Approximate values from a learned model for possibly hypothetical materials (not first-principles results).

- triclinic C₄H₆BZnF₅N₂ [P1̄]: ML-r2SCAN+rVV10 me* 5.2 m0
- MgZnTe2 [R3m], interstitial Te, in the growth that favours it most: ML-r2SCAN+rVV10 with HSE06 band edges (remark: further charges may be stable) formation energy with the Fermi level at midgap 1.85 eV
- monoclinic F9 Li4 Zn2 [C2/c]: ML-r2SCAN estimated band gap 0.00 eV
- tetragonal Ir4 Sc1 Y3 [P4/mmm]: ML-r2SCAN E_form -0.91 eV per atom
- Fe₆₂Ta₁₁B₂₇ metallic glass (at.%): ML-r2SCAN (remark: a learned potential made the glass; the modulus is about 15% above a fully relaxed glass's) E 195 GPa
- a-(SiO₂)₀.₉₈(Al₂O₃)₀.₀₂: ML-r2SCAN (remark: a learned potential made the glass) energy of formation -2.92 eV per atom
- tetragonal Ca1 Ge1 Mg3 N4 [I4₁/a], neutral N monovacancy (V_N), N-rich chemical potentials: ML-r2SCAN energy of formation 3.10 eV
- rhombohedral Cl1 Ga1 N1 [R3̄m]: ML-r2SCAN+rVV10 E_form -0.76 eV per atom